# Machine-learning estimates for known or invented materials

Fd-3m TiW(110) [bcc (110)] on Fm-3m Cu(110), fit 4
functional: ML-r2SCAN+rVV10
remark: this method failed a lab check
work of interfacial separation: 4.02 J/m²

TmAu (100) (Pm-3m) on AlGaAs2 (100) (P-4m2) [zincblende (110)]
functional: ML-r2SCAN+rVV10
remark: this method failed a lab check
work of interfacial separation: 2.26 J/m²

C11Li16N2O6Zn (Pbca)
functional: ML-r2SCAN+rVV10
effective mass of holes: 2.51 m_0

CaGd4O7 (No. 12)
functional: ML-r2SCAN
electron band mass: 1.02 m_0